formula	symmetry	case	functional	remark	result
amorphous Ge25Sb33Ag42	-	-	ML-r2SCAN+rVV10	a learned potential made the glass	Young's modulus 45.5 GPa
amorphous germanium-tellurium-selenium (30 at.% Ge, 15 at.% Te and 55 at.% Se)	-	-	ML-r2SCAN+D3	a learned potential made the glass	energy of formation per atom -0.12 eV atom⁻¹
P63/mmc PtSn(10-11) on I4/mmm Ba2SnO4(001), fit 2	-	-	ML-r2SCAN+rVV10 with HSE06 band edges	this method failed a lab check	barrier height Φ<sub>Bn</sub> 1.52 eV
SnPO<sub>4</sub>	#8	-	ML-r2SCAN+rVV10	-	bulk modulus K 55 GPa
W2SeS3	Pm	S on W's site, in the growth that favours it most	ML-r2SCAN+rVV10 with HSE06 band edges	further charges may be stable	formation energy for E<sub>F</sub> in the middle of the band gap 4.09 eV
Li<sub>4</sub>FeCuP<sub>4</sub>O<sub>14</sub>	#14	-	ML-r2SCAN+U and HSE06	-	ε<sub>inf</sub> 2.71
Hf<sub>8</sub>Zr<sub>2</sub>Ti<sub>2</sub>Ru	#144	-	ML-r2SCAN meta-GGA	-	formation energy from the elements -0.08 eV atom⁻¹
Na2Li2Zn15	R-3m	-	ML-r2SCAN meta-GGA	-	room-temperature resistivity 16.8 μΩ cm
Ta<sub>3</sub>N<sub>5</sub> (001)/Cu<sub>3</sub>Ge (100)	-	-	ML-r2SCAN+rVV10	this method failed a lab check	separation work 1.54 J/m^2
a-Si<sub>26.2</sub>Ca<sub>12.3</sub>O<sub>55.4</sub>N<sub>6.2</sub>	-	-	ML-r2SCAN with HSE06's shift	a learned potential made the glass; this method failed a lab check	predicted optical gap E<sub>opt</sub> from Tauc extrapolation 6.00 eV
trigonal RbK2Cu9In3Sn8	P3m1	-	ML-r2SCAN+rVV10	-	G-modulus 22.7 GPa
Zr in Pt at 750 K	-	-	ML-r2SCAN meta-GGA	-	grain boundary segregation free energy -0.16 eV
Y<sub>3</sub>Si<sub>2</sub>O<sub>7</sub>F<sub>3</sub>	#2	-	ML-DD-r2SCANH with spin-orbit coupling	-	predicted E<sub>gap</sub> 9.00 eV
LuYCr2O8	Ima2	-	ML-r2SCAN+U	-	bulk modulus K 132 GPa
a-Si<sub>32.6</sub>Ba<sub>7.1</sub>Zr<sub>2.1</sub>O<sub>21.5</sub>N<sub>36.7</sub>	-	-	ML-r2SCAN+rVV10	a learned potential made the glass	Young's modulus 123 GPa
V4NbC4	I4/m	-	ML-r2SCAN meta-GGA	-	room-temperature resistivity 35.3 μΩ cm